| crystal | space group | case | method | remark | transition level above valence band (0/-1) [eV] |
|---|---|---|---|---|---|
| Br$_{2}$O$_{2}$Pb$_{4}$S | C2/m | interstitial sulfur | ML-HSE | further charges may be stable | 1.47 |
| BNa$_{2}$O$_{3}$Rb | Pmmn | carbon at the oxygen position | ML-HSE | further charges may be stable | 3.64 |
| CsAs2Se3 | Pnma | Br on Se's site | ML-HSE | further charges may be stable | 1.38 |
| ScInWO6 | P-31c | In vacancy | ML-HSE | further charges may be stable | 1.37 |